Surrogate-model predictions

crystal	theory	remark	work of separation [J/m²]
P6/mmm YCu5(0001) on R-3m Sb2Te2Se(0001)	estimated r2SCAN+rVV10	this method failed a lab check: work of separation	1.17
I4/mmm Ba<sub>2</sub>ZrS<sub>4</sub>(001)/Pm-3m Ca<sub>3</sub>BiN(100) interface	estimated r2SCAN+rVV10	-	0.96
F-43m LiAlSi(110)/Pnma Sr<sub>3</sub>GeO(001) interface	estimated r2SCAN+rVV10	-	0.83
I4/mcm V<sub>5</sub>Si<sub>3</sub>(110)/Fm-3m YSb(100) interface	estimated r2SCAN+rVV10	-	2.28